These calculated values have been blurred a little, so none is exact

α-quartz silica, pair made of substitutional germanium on the silicon site and copper in an interstitial position by approximate HSE06 → association energy (> 0 is attractive) for neutral pair from neutral constituents 1.53 eV
cubic gallium arsenide, pair made of substitutional indium on the gallium site and substitutional tellurium on the arsenic site by approximate HSE06 → association energy (> 0 is attractive) for (In(Ga)–Te(As))^{•} formed from In(Ga)^{×} + Te(As)^{•} 0.1 eV
α-quartz germanium dioxide (space group P3121, no. 152), pair made of substitutional hafnium on the germanium site and hydrogen in an interstitial position by approximate HSE06 (remark: the host may rearrange around Hf_Ge–H_i(-1); the host may rearrange around H_i(-1)) → association energy (> 0 is attractive) for Fermi level at the conduction band minimum 0.53 eV
2H-MoS2 (space group P63/mmc), Ti on Mo's site next to interstitial H by approximate HSE06 → association energy (> 0 is attractive) for Fermi level in the middle of the gap 0.8 eV
calcium fluoride (space group Fm-3m, no. 225), pair made of a calcium vacancy and a fluorine interstitial by approximate HSE06 (remark: the host may rearrange around v_Ca(0)) → association energy (> 0 is attractive) for neutral pair from neutral constituents 1.06 eV
wurtzite gallium nitride, pair made of substitutional iron on the gallium site and substitutional germanium on the gallium site by approximate HSE06 → association energy (> 0 is attractive) for Fermi level at the conduction band minimum 0.52 eV
monoclinic hafnium oxide (space group P21/c, no. 14), pair made of substitutional silicon on the hafnium site and copper in an interstitial position by approximate HSE06 → association energy (> 0 is attractive) for (Si(Hf)–Cu(i))^{••} formed from Si(Hf)^{×} + Cu(i)^{••} 1.14 eV
h-BN (space group P63/mmc), Si on B's site next to Si on B's site by approximate HSE06 → association energy (> 0 is attractive) for Fermi level at the valence band maximum -0.44 eV
hafnium silicate (space group I41/amd, no. 141), pair made of substitutional fluorine on the oxygen site and substitutional yttrium on the hafnium site by approximate HSE06 → association energy (> 0 is attractive) for (F(O)–Y(Hf))^{×} formed from F(O)^{•} + Y(Hf)′ 0.99 eV
β-gallium oxide, pair made of substitutional zirconium on the gallium site and substitutional zirconium on the gallium site by approximate HSE06 → association energy (> 0 is attractive) for neutral pair from neutral constituents -0.46 eV
cubic diamond (carbon), pair made of a substitutional nitrogen atom and a substitutional phosphorus atom by approximate HSE06 → association energy (> 0 is attractive) for (N(C)–P(C))^{••} formed from N(C)^{•} + P(C)^{•} -0.83 eV
diamond cubic silicon (space group Fd-3m, no. 227), pair made of a substitutional indium atom and a silicon interstitial by approximate HSE06 → association energy (> 0 is attractive) for (In(Si)–Si(i))^{•} formed from In(Si)′ + Si(i)^{••} 1.25 eV
diamond-cubic germanium, pair made of a substitutional nitrogen atom and fluorine in an interstitial position by approximate HSE06 → association energy (> 0 is attractive) for (N(Ge)–F(i))^{×} formed from N(Ge)^{•} + F(i)′ 1.37 eV
β-Si3N4 (space group P63/m), C on Si's site next to P on Si's site by approximate HSE06 → association energy (> 0 is attractive) for (C(Si)–P(Si))′′′ formed from C(Si)′′ + P(Si)′ 0.81 eV
wurtzite aluminum nitride (space group P63mc, no. 186), pair made of substitutional scandium on the aluminum site and hydrogen in an interstitial position by approximate HSE06 → association energy (> 0 is attractive) for neutral pair from neutral constituents 0.01 eV
IGZO (space group P2/m, no. 10), pair made of substitutional fluorine on the oxygen site and substitutional tungsten on the indium site, an ordered alloy by approximate HSE06 (remark: F_O–W_In(+4) may not be converged; W_In(+3) may not be converged) → association energy (> 0 is attractive) for Fermi level at the valence band maximum -0.76 eV
4H-silicon carbide, pair made of substitutional chlorine on the carbon site and a silicon vacancy by approximate HSE06 (remark: v_Si can rearrange into a lower defect) → association energy (> 0 is attractive) for (Cl(C)–V(Si))^{×} formed from Cl(C)^{•} + V(Si)′ 6.23 eV
wurtzite zinc oxide (space group P63mc, no. 186), pair made of substitutional chlorine on the oxygen site and an oxygen vacancy by approximate HSE06 → association energy (> 0 is attractive) for (Cl(O)–V(O))^{•••} formed from Cl(O)^{•} + V(O)^{••} -0.28 eV
MgO (space group Fm-3m), Ga on Mg's site next to Ti on Mg's site by approximate HSE06 → association energy (> 0 is attractive) for neutral pair from neutral constituents -0.12 eV
zinc-blende InP (space group F-43m), C on P's site next to a vacancy of P by approximate HSE06 → association energy (> 0 is attractive) for Fermi level at the conduction band minimum -0.04 eV
cubic yttrium oxide (space group Ia-3, no. 206), pair made of substitutional aluminum on the yttrium site and substitutional nitrogen on the oxygen site by approximate HSE06 → association energy (> 0 is attractive) for (Al(Y)–N(O))^{••} formed from Al(Y)^{×} + N(O)^{••} 1.82 eV
zircon (ZrSiO4), pair made of substitutional nitrogen on the oxygen site and substitutional phosphorus on the silicon site by approximate HSE06 → association energy (> 0 is attractive) for (N(O)–P(Si))′′ formed from N(O)′ + P(Si)′ 0.07 eV
zinc-blende SiGe, pair made of substitutional phosphorus on the silicon site and a silicon vacancy, an ordered alloy by approximate HSE06 (remark: P_Si–v_Si can rearrange into a lower defect; P_Si(+1) can rearrange into a lower defect) → association energy (> 0 is attractive) for neutral pair from neutral constituents 1.61 eV
rhombohedral LaAlO3 (space group R-3c), Hf on Al's site next to a vacancy of O by approximate HSE06 → association energy (> 0 is attractive) for (Hf(Al)–V(O))′ formed from Hf(Al)^{•} + V(O)^{×} + 2 e⁻ 0.5 eV